Within ML-r²SCAN+rVV10, the MgGeAs2(110) (I-42d)/HfRu(110) (Pm-3m) interface (remark: this method failed a lab check) is found to have an ideal work of separation of 2.69 J/m2.
RbCdF3 [R3c] was studied in ML-r2SCAN, where its estimated energy band gap equals 4.16 eV.